Predictions of a model fitted to DFT for possibly hypothetical materials:

Calculations on Nb2GaC (0001) covered by TiSi2 (010) [Fddd], fit 2 with ML-r²SCAN+rVV10 (remark: this method failed a lab check) yield a work of separation of 4.34 J/m².